Surrogate-model predictions

A Hf atom occupying a Cu site next to interstitial Cl in Cu2O [Pn-3m] was studied in ML-HSE06, where its energy gain upon Hf_Cu(+1) + Cl_i(-1) → Hf_Cu–Cl_i(0) equals 1.07 eV.